# A fitted model's guesses for known or invented materials (not first-principles results)

| crystal | functional | remark | conduction band offset of the second layer with respect to the first layer [eV] |
|---|---|---|---|
| interface of Ge0.28125Si0.71875 with Ge0.375Si0.625 on Si0.40625Ge0.59375(001) | ML-HSE06 with spin–orbit coupling | this method failed a lab check | 0.10 |
| In0.5625Al0.4375P/In0.3125Al0.4375Ga0.25As on Al0.4375Ga0.5625As(001) | ML-HSE06 with spin–orbit coupling | this method failed a lab check | -0.08 |
| GaAs0.1875Sb0.8125/Zn0.125Mg0.875Se on InP(001) | ML-HSE06 with spin–orbit coupling | this method failed a lab check | 0.20 |
| interface of Cd0.8125Mg0.1875S0.125Te0.875 with Mg0.3125Hg0.6875Te on InP(001) | ML-HSE06 with spin–orbit coupling | this method failed a lab check | -0.49 |
| AlAs/InP on In0.25Al0.75P(001) | ML-HSE06 with spin–orbit coupling | this method failed a lab check | -0.16 |
| interface of Ga0.5625Al0.4375As with In0.1875Al0.8125As0.75Sb0.25 on AlP0.875Sb0.125(110) | ML-HSE06 with spin–orbit coupling | this method failed a lab check | -0.47 |
| MgS0.4375Se0.5625/Cd0.5625Mg0.4375Se on GaAs(001) | ML-HSE06 with spin–orbit coupling | this method failed a lab check | -0.81 |
| interface of Ge0.6875Si0.3125 with Al0.875Ga0.125As0.8125P0.1875 on Ge(001) | ML-HSE06 with spin–orbit coupling | this method failed a lab check | 0.04 |